Output of a DFT surrogate (not first-principles results):

With ML-r2SCAN+U, we obtain for Tl4VF7 [C2/m] a hole density-of-states effective mass of 11.6 m_0.

With ML-r2SCAN+U, we obtain for K2TlCrBr6 [P21/c] a hole density-of-states effective mass of 1.61 m_0.

With ML-r2SCAN+rVV10, we obtain for BrSb2Te4F16 [P-1] a hole density-of-states effective mass of 6.8 m_0.

Calculations on Hg3H9FN4O7 [P-1] with ML-r2SCAN+rVV10 yield a hole density-of-states effective mass of 9.3 m_0.

With ML-r2SCAN+rVV10, we obtain for Sr3Cu2O4Br2 [I4/mmm] a hole density-of-states effective mass of 2.64 m_0.

Calculations on Cd7I12 [P2/m] with ML-r2SCAN+rVV10 yield a hole density-of-states effective mass of 3.02 m_0.

With ML-r2SCAN+U, we obtain for CaCo3O(AsO4)3 [P21/m] a hole density-of-states effective mass of 7.4 m_0.

With ML-r²SCAN, we obtain for Mg3V2O8 [R-3m] a hole density-of-states effective mass of 5.5 m_0.

With ML-r2SCAN+rVV10, we obtain for RbBrCl2 [P-1] a hole density-of-states effective mass of 5.6 m_0.

Calculations on Na4GeO4 [P-1] with ML-r²SCAN yield a hole density-of-states effective mass of 15.8 m_0.

With ML-r2SCAN+U, we obtain for RbMnCl3 [Pnma] a hole density-of-states effective mass of 8.8 m_0.

With ML-r²SCAN, we obtain for AcLa3H2Se2N2 [P4/mmm] a hole density-of-states effective mass of 1.88 m_0.

With ML-r²SCAN, we obtain for Na3NpV2Se6 [C2/m] a hole density-of-states effective mass of 3.39 m_0.

Calculations on Rb2AcScTe4 [P2/m] with ML-r2SCAN+rVV10 yield a hole density-of-states effective mass of 1.03 m_0.

With ML-r²SCAN, we obtain for AgLi2LaAs2 [I-42m] a hole density-of-states effective mass of 0.61 m_0.

With ML-r²SCAN, we obtain for CaPbHfO4 [I4/m] a hole density-of-states effective mass of 2.19 m_0.